Approximate values: calculated results with some random noise added.

In the approximate r2SCAN+rVV10 with HSE06 band edges description of a Hf3Te2(001)/ZnSe(100) stack (remark: this method failed a lab check: a barrier's change between two metals on one substrate), the Schottky barrier height for holes is about 1.09 eV.
Evaluating the valence band offset of In0.625Al0.375P with respect to In0.6875Al0.1875Ga0.125P for InxAl1−xP (x = 0.625)/In0.6875Al0.1875Ga0.125P, pseudomorphic on In0.625Al0.375P(001) with approximate HSE06 + SOC gives 0.14 eV.
If approximate r²SCAN is used for a defect pair of Ga on the Zn site and an In monovacancy (Ga_Zn–V_In) in monoclinic GaInO4Zn (P2/m, monoclinic, ordered mixed crystal) (remark: Ga_Zn–v_In can rearrange into a lower defect), the resulting binding energy of the complex for Ga_Zn^{+} + V_In^{2-} -> (Ga_Zn-V_In)^{-} (> 0 is attractive) is about 1.0 eV.
The valence band offset of In2Se3-oct with respect to GaGeTe for the GaGeTe/In2Se3-oct vdW heterojunction (remark: unreliable, as it has next to no gap; this method failed a lab check: barrier for holes), according to approximate r2SCAN+rVV10 with HSE06 band edges, is -0.90 eV.
For a defect pair of Ge on a lattice site and Se on a lattice site (Ge_Si–Se_Si) in Si, approximate HSE gives the binding energy of the complex for Ge_Si^{0} + Se_Si^{2+} -> (Ge_Si-Se_Si)^{2+} (> 0 is attractive) as about 0.0 eV.
Within approximate r²SCAN, the E_seg,min for Na-doped Mo at 550 K comes to -1.3 eV.
If approximate r2SCAN (Ansatz, on a learned potential's structure, mesh ang: 24) is used for the S-doped Cu Σ3(112) GB (substitution at the open site), the resulting segregation energy normalized by the number of defects is about -0.4 eV.
The approximate r²SCAN number for the lowest total energy found for defects 2.52 Å apart minus that of the nearest pair in the +3 charge state of a defect pair of As on a lattice site and S on a lattice site (As_C–S_C) in diamond (C) (remark: As_C–S_C(+3) may not be converged) is -1.81 eV.
Note that the approximate r²SCAN activation energy of the diffusion coefficient for Mg migration by the vacancy mechanism in Ti (P63/mmc, hcp, on Ti's site, paired with a vacancy of Ti) is about 3.0 eV.
The approximate r²SCAN functional places the segregation energy E_seg from the Si0.5Ge0.5 interior for the Si0.5Ge0.5/Si(001) heterostructure with an interfacial Ge or Si atom replaced by Sb (1.69·10¹⁴ at./cm²) (remark: the alloy is an ordered stand-in) at -0.08 eV.
At the approximate r2SCAN with HSE06 band edges level, the Schottky barrier height for electrons for a Pd2Ge/InGaAs2(001) stack (remark: this method failed a lab check: a barrier's change between two contacts on one III–V crystal; this method failed a lab check: a barrier's change between two nitrides or other such compounds on Si or Ge) is about -0.13 eV.
At the approximate HSE level, the segregation energy E_seg from the InP interior for zinc substituted for aluminum or indium at the interface between In0.5Al0.5As and the InP(001) substrate (1.43·10¹⁴ at./cm²) is -0.2 eV.
For N on O's site next to Sr on Hf's site in HfZrO4 (Pc, an ordered alloy), the metastable transition level ε(-/2-) measured down from the CBM at the approximate HSE level of theory is about 3.3 eV.
Approximate HSE | a defect pair of a substitutional Y impurity at the Ge site and a substitutional Y impurity at the Ge site (Y_Ge–Y_Ge) in hexagonal GeO2 (remark: Y_Ge can rearrange into a lower defect) | binding energy of the complex for neutral pair from neutral constituents (> 0 is attractive) | 2.8 eV
As for Sn on Si's site next to interstitial Cu in α-quartz SiO2 (P3221), the transition level ε(2+/+) measured from the VBM with approximate HSE comes out at about 1.77 eV.
